Estimated by a model fitted to DFT

formula	space group	system	method	result
BN	F$\bar{4}$3m, no. 216	vacancy–Se complex (V$_{\mathrm{B}}$–Se$_{\mathrm{N}}$)	estimated HSE06	association energy for neutral defects (energy released on pairing) 8.4 eV
2H-WS$_2$	-	Ti–Re complex (Ti$_{\mathrm{W}}$–Re$_{\mathrm{W}}$)	ML-estimated HSE06	association energy for neutral defects (energy released on pairing) 1.44 eV
sinoite (Si$_2$N$_2$O)	-	Zn–Cl complex (Zn$_{\mathrm{Si}}$–Cl$_{\mathrm{O}}$)	ML-predicted HSE06	association energy for (Cl$_{\mathrm{O}}$–Zn$_{\mathrm{Si}}$)$^{3-}$ formed from Cl$_{\mathrm{O}}^{-}$ + Zn$_{\mathrm{Si}}^{2-}$ (energy released on pairing) -0.35 eV
β-Ga$_2$O$_3$	-	Si–P complex (Si$_{\mathrm{Ga}}$–P$_{\mathrm{Ga}}$)	ML-estimated HSE06	association energy for (P$_{\mathrm{Ga}}$–Si$_{\mathrm{Ga}}$)$^{3+}$ formed from P$_{\mathrm{Ga}}^{2+}$ + Si$_{\mathrm{Ga}}^{+}$ (energy released on pairing) -0.48 eV
beta-Si$_3$N$_4$	P6$_3$/m, no. 176	Sn–As complex (Sn$_{\mathrm{Si}}$–As$_{\mathrm{N}}$)	ML-estimated HSE06	association energy for (As$_{\mathrm{N}}$–Sn$_{\mathrm{Si}}$)$^{+}$ formed from As$_{\mathrm{N}}^{+}$ + Sn$_{\mathrm{Si}}^{0}$ (energy released on pairing) 0.27 eV
4H-SiC	-	Cr–P complex (Cr$_{\mathrm{i}}$–P$_{\mathrm{C}}$)	ML-predicted HSE06	association energy for (P$_{\mathrm{C}}$–Cr$_{\mathrm{i}}$)$^{3+}$ formed from P$_{\mathrm{C}}^{+}$ + Cr$_{\mathrm{i}}^{2+}$ (energy released on pairing) -0.86 eV
bixbyite In$_2$O$_3$	-	Cl–C complex (Cl$_{\mathrm{i}}$–C$_{\mathrm{In}}$)	ML-HSE06	association energy for (C$_{\mathrm{In}}$–Cl$_{\mathrm{i}}$)$^{+}$ formed from C$_{\mathrm{In}}^{+}$ + Cl$_{\mathrm{i}}^{+}$ + e⁻ (energy released on pairing) 0.96 eV
anatase (TiO$_2$)	-	P–In complex (P$_{\mathrm{Ti}}$–In$_{\mathrm{Ti}}$)	ML-estimated HSE06	association energy for (In$_{\mathrm{Ti}}$–P$_{\mathrm{Ti}}$)$^{+}$ formed from In$_{\mathrm{Ti}}^{0}$ + P$_{\mathrm{Ti}}^{+}$ (energy released on pairing) 0.3 eV
B4 ZnO	-	Sc–N complex (Sc$_{\mathrm{Zn}}$–N$_{\mathrm{O}}$)	ML-HSE06	association energy for (N$_{\mathrm{O}}$–Sc$_{\mathrm{Zn}}$)$^{0}$ formed from N$_{\mathrm{O}}^{-}$ + Sc$_{\mathrm{Zn}}^{+}$ (energy released on pairing) 0.75 eV
alpha-Al$_2$O$_3$	R$\bar{3}$c, no. 167	Zn–O complex (Zn$_{\mathrm{Al}}$–O$_{\mathrm{Al}}$)	ML-HSE06	association energy for (O$_{\mathrm{Al}}$–Zn$_{\mathrm{Al}}$)$^{4-}$ formed from O$_{\mathrm{Al}}^{3-}$ + Zn$_{\mathrm{Al}}^{-}$ (energy released on pairing) -0.53 eV
diamond cubic Si	Fd-3m	Ag on Si's site next to P on Si's site	surrogate HSE06	association energy for (Ag$_{\mathrm{Si}}$–P$_{\mathrm{Si}}$)$^{0}$ formed from Ag$_{\mathrm{Si}}^{-}$ + P$_{\mathrm{Si}}^{+}$ (energy released on pairing) 1.16 eV
rutile SnO$_2$	-	Na–Nb complex (Na$_{\mathrm{i}}$–Nb$_{\mathrm{Sn}}$)	ML-estimated HSE06	association energy for neutral defects (energy released on pairing) -0.25 eV
zinc-blende Si$_{0.5}$Ge$_{0.5}$	-	Cu–B complex (Cu$_{\mathrm{Ge}}$–B$_{\mathrm{Si}}$), atomically ordered alloy	ML-predicted HSE06	association energy for (B$_{\mathrm{Si}}$–Cu$_{\mathrm{Ge}}$)$^{0}$ formed from B$_{\mathrm{Si}}^{-}$ + Cu$_{\mathrm{Ge}}^{0}$ + h⁺ (energy released on pairing) 0.3 eV
monoclinic HfO2	P21/c	Fe on Hf's site next to P on O's site	estimated HSE06	association energy for (Fe$_{\mathrm{Hf}}$–P$_{\mathrm{O}}$)$^{4+}$ formed from Fe$_{\mathrm{Hf}}^{-}$ + P$_{\mathrm{O}}^{5+}$ (energy released on pairing) 2.46 eV
quartz-type GeO$_2$	-	Ni–Lu complex (Ni$_{\mathrm{Ge}}$–Lu$_{\mathrm{Ge}}$)	ML-estimated HSE06	association energy for (Lu$_{\mathrm{Ge}}$–Ni$_{\mathrm{Ge}}$)$^{2+}$ formed from Lu$_{\mathrm{Ge}}^{2+}$ + Ni$_{\mathrm{Ge}}^{0}$ (energy released on pairing) 1.15 eV
3C-GaP	-	Li–F complex (Li$_{\mathrm{i}}$–F$_{\mathrm{P}}$)	ML-predicted HSE06	association energy for E$_F$ at the VBM (energy released on pairing) -0.54 eV
wurtzite GaN	-	Y–Cd complex (Y$_{\mathrm{Ga}}$–Cd$_{\mathrm{Ga}}$)	surrogate HSE06	association energy for (Cd$_{\mathrm{Ga}}$–Y$_{\mathrm{Ga}}$)$^{+}$ formed from Cd$_{\mathrm{Ga}}^{+}$ + Y$_{\mathrm{Ga}}^{0}$ (energy released on pairing) 0.05 eV
cubic Y$_2$O$_3$	Ia$\bar{3}$, no. 206	Cu–Ag complex (Cu$_{\mathrm{i}}$–Ag$_{\mathrm{Y}}$)	ML-predicted HSE06	association energy for (Ag$_{\mathrm{Y}}$–Cu$_{\mathrm{i}}$)$^{-}$ formed from Ag$_{\mathrm{Y}}^{2-}$ + Cu$_{\mathrm{i}}^{+}$ (energy released on pairing) 1.17 eV
wurtzite AlN	P63mc	Sn on Al's site next to Ti on Al's site	ML-estimated HSE06	association energy for (Sn$_{\mathrm{Al}}$–Ti$_{\mathrm{Al}}$)$^{2-}$ formed from Sn$_{\mathrm{Al}}^{-}$ + Ti$_{\mathrm{Al}}^{-}$ (energy released on pairing) 0.23 eV
zinc-blende GaAs	F$\bar{4}$3m, no. 216	Li–O complex (Li$_{\mathrm{i}}$–O$_{\mathrm{As}}$)	ML-HSE06	association energy for (O$_{\mathrm{As}}$–Li$_{\mathrm{i}}$)$^{2+}$ formed from O$_{\mathrm{As}}^{+}$ + Li$_{\mathrm{i}}^{+}$ (energy released on pairing) -0.14 eV
monoclinic ZrO2	P21/c	Sc on Zr's site next to interstitial Cr	ML-predicted HSE06	association energy for Fermi level at the host's own trapped hole's level (energy released on pairing) 0.5 eV
hexagonal La$_2$O$_3$	P$\bar{3}$m1, no. 164	Ga–C complex (Ga$_{\mathrm{La}}$–C$_{\mathrm{La}}$)	ML-estimated HSE06	association energy for (C$_{\mathrm{La}}$–Ga$_{\mathrm{La}}$)$^{-}$ formed from C$_{\mathrm{La}}^{-}$ + Ga$_{\mathrm{La}}^{0}$ (energy released on pairing) 0.77 eV
InGaZnO$_4$	P2/m, no. 10	Sn–Si complex (Sn$_{\mathrm{Zn}}$–Si$_{\mathrm{O}}$), atomically ordered alloy	estimated HSE06	association energy for (Si$_{\mathrm{O}}$–Sn$_{\mathrm{Zn}}$)$^{+}$ formed from Si$_{\mathrm{O}}^{-}$ + Sn$_{\mathrm{Zn}}^{2+}$ (energy released on pairing) 1.43 eV
cubic InP	F$\bar{4}$3m, no. 216	P–Na complex (P$_{\mathrm{In}}$–Na$_{\mathrm{In}}$)	surrogate HSE06	association energy for (Na$_{\mathrm{In}}$–P$_{\mathrm{In}}$)$^{0}$ formed from Na$_{\mathrm{In}}^{2-}$ + P$_{\mathrm{In}}^{2+}$ (energy released on pairing) 1.38 eV